Surrogate-model predictions

Crystal & Space group & Case & Method & Remark & Result \\
\hline
wurtzite AlN & - & Li_Al-Si_N pair & surrogate HSE06 & - & pair binding energy (Li_Al(0) + Si_N(+2) → Li_Al–Si_N(+2)) 5.42 eV \\
sapphire (Al2O3) & - & Sc_Al-V_O complex & surrogate HSE06 & - & binding energy when E_F lies at the conduction band's bottom 1.88 eV \\
wurtzite BeO & P63mc & carbon atom occupying an oxygen site next to a lanthanum atom occupying a beryllium site & surrogate HSE06 & shallow levels aren't counted & location of ε(+3/+2) above the valence band edge 2.02 eV \\
tetragonal SrTiO3 & - & Mn interstitial beside Al substituting for Ti & ML-predicted HSE06 & shallow levels aren't counted & thermodynamic charge transition level (+3/+2) from the valence band 1.26 eV \\
α-quartz SiO2 & - & As on Si's site next to Li on Si's site & surrogate HSE06 & shallow levels aren't counted & +2/+1 thermodynamic level (from VBM) 0.43 eV \\
4H-SiC & - & vacancy-assisted Mo on C sites (with V_C) with charge +2 & estimated HSE06 & - & migration enthalpy 5.41 eV \\
HfO2 & Pca21 & Ru_i with charge +2, polar orthorhombic & ML-r2SCAN & - & long-range migration barrier 3.21 eV \\
Hf0.5Zr0.5O2 in hafnia's polar orthorhombic form, with Hf and Zr in alternate (001) planes & - & Ba on Zr's site next to Y on Zr's site & surrogate HSE06 & shallow levels aren't counted & transition level for +2/+1 relative to the VBM 0.43 eV \\
Sc2O3 & Ia-3 & interstitial Pd diffusion, bixbyite, charge +2 & estimated r2SCAN & - & migration barrier 1.78 eV \\
cubic CdTe & - & one Ag atom in place of a host Cd atom immediately neighbouring the Na-on-Cd substitution & ML-estimated HSE06 & - & binding energy of the neutral pair 0.17 eV \\
wurtzite ZnO & - & nearest-neighbour pair of substitutional S on the O site and one Fe atom in place of a host Zn atom & surrogate HSE06 & - & neutral-state association energy 0.12 eV \\
ZnS & F-43m & As(i) carrying total charge -1, zinc-blende & ML-predicted HSE06 & - & diffusion barrier 0.8 eV \\
bulk 2H-MoS2 & - & Co at an interstitial site and the H interstitial side by side & ML-predicted HSE06 & - & binding energy of the neutral pair 1.06 eV \\
BN & F-43m & Cl substituting for N adjacent to the Cl-on-N substitution & ML-HSE06 & shallow levels aren't counted & +1/0 level relative to the VBM 5.03 eV \\
bixbyite In2O3 & Ia-3 & O at a site normally held by In next to an empty O lattice site & ML-predicted HSE06 & - & binding energy for E_F pinned at the conduction band's bottom 2.25 eV \\
zinc-blende SiGe & F-43m & C on Si's site next to N on Si's site, an ordered alloy & ML-HSE06 & - & binding energy of the complex formed via C_Si(0) + N_Si(-1) → C_Si–N_Si(-1) 0.18 eV \\